Neither calculated nor measured, every value below is a machine-learned model's estimate of what the named method would find. Some random noise has been added.

In the case of an extra Zr atom between lattice sites bound to a cluster of one Ge substituted next to a vacancy in Si, the interstitial trapping energy (energy before capture minus energy after, neutral charge states throughout) from estimated HSE06 is 3.26 eV.
Next is the vacancy-centred SnBeV cluster in silicon, where estimated HSE06 puts the cluster binding energy (isolated neutral vacancy and dopants minus the neutral cluster) at 2.5 eV.
Method: estimated HSE06; property: defect-pair binding energy (all species neutral, positive for attraction); structure: the Ca_Si substitutional defect in the first coordination shell of Bi occupying one Si site in silicon; value: about 2.20 eV.
Checked the estimated HSE06 cluster binding energy (isolated neutral vacancy and dopants minus the neutral cluster) for the vacancy-centred CAlV cluster in germanium and got 0.8 eV.
Estimated HSE06 | the Hf_Si substitutional defect and Zr occupying one Si site on neighbouring sites in Si | complex binding energy (sum of the two neutral formation energies minus that of the neutral pair) | 2.1 eV
If you need the binding energy (separated minus paired, all defects neutral) for the nearest-neighbour configuration of a single S atom replacing Si and a vacancy on the Si sublattice in SiGe, ordered as zinc blende (the real alloy is random), estimated HSE06 gives 2.0 eV.
Going by estimated HSE06, the stepwise interstitial binding energy for a single Cl interstitial held at the SV cluster in Si (remark: all defects neutral) should be 4.1 eV.
Note on the 1NN complex of a single O atom replacing Si with the Cl_i defect in silicon (remark: all defects neutral): pair binding energy with estimated HSE06 is 3.3 eV.
The total vacancy-dopant binding energy that estimated HSE06 assigns to a vacancy with one Bi and one Si on neighbouring lattice sites in germanium (remark: all defects neutral) is about 1.5 eV.
Based on estimated HSE06, the interstitial binding energy (relative to the existing neutral cluster and a distant neutral interstitial, positive if bound) for Ta at an interstitial site held at a single Mg4V defect in silicon is estimated at 2.56 eV.
Method: estimated HSE06; property: defect-pair binding energy (all species neutral, positive for attraction); structure: substitutional Zr adjacent to the Nb-on-Si substitution in Si (Fd-3m); value: about 2.9 eV.
